crystal	symmetry	system	functional	remark	result
trigonal yttrium silver beryllium chloride YAgBeCl$_{6}$	P$\bar{3}$1c	-	ML-r²SCAN+U+rVV10	-	hole effective mass m$_{p}$* 3.3 m_0
cubic calcium lutetium vanadium oxide CaLu$_{5}$V$_{2}$O$_{12}$	Pn$\bar{3}$	neutral vacant O site, O-rich	ML-r²SCAN	-	ΔE$_{f}$ 5.98 eV
(100)-oriented orthorhombic Co$_{3}$Si$_{14}$Rh surface	Amm2	-	ML-r²SCAN	-	oxygen adsorption energy calculated with the r²SCAN functional -1.07 eV
tetragonal copper zinc silicon sulfide (Cu$_{2}$ZnSiS$_{4}$)	I$\bar{4}$2m	P dopant on a Si site, in the growth limit that most favours this defect	ML-r²SCAN with HSE06 band edges	further charges may be stable	formation energy for E$_{F}$ in the middle of the band gap 1.75 eV
cubic V$_{3}$InNb intermetallic	Pm$\bar{3}$m	(110)-oriented surface	ML-r²SCAN+rVV10	-	surface formation energy 2.37 J m-2
rhombohedral C$_{20}$H$_{10}$Br$_{2}$N$_{2}$	R3	-	ML-r²SCAN+rVV10	-	hole effective mass m$_{p}$* 5.4 m_0
(31$\bar{2}$)-oriented monoclinic magnesium nickel oxide MgNi$_{4}$O$_{5}$ surface	C2/m	-	an ML model of the study of adsorption in HSE06+D4 (starting from r²SCAN's structures)	-	ΔE_H* (HSE06+D4) 1.04 eV
amorphous Si74Sr16P10 oxide	-	-	ML-r²SCAN+rVV10	a learned potential made the glass	mass density 2.66 g cm⁻³